Machine-learning estimates, not calculations

crystal; symmetry; system; theory; remark; result
monoclinic HfO₂; -; vacancy–nitrogen defect pair (V_Hf–N_O); ML-estimated HSE06; shallow levels aren't counted; trap level Et − Ev (+4/+3) 0.27 eV
3C-SiC; F-43m; Au on C's site next to In on C's site; estimated HSE06; shallow levels aren't counted; trap level Et − Ev (+2/+1) 0.44 eV
alpha-Al₂O₃; -; defect pair of interstitial vanadium and a native oxygen interstitial; ML-predicted HSE06; shallow levels aren't counted; trap level Et − Ev (-1/-2) 7.21 eV